# A fitted model's guesses

We ran ML-r2SCAN on PdAgAuAl [P4mm] and found that its predicted band gap is 0.00 eV.
We ran ML-RPBE on the (123) facet of orthorhombic Ru6MnNb5 [Immm] and found that its E_ads(N) from RPBE is -1.52 eV.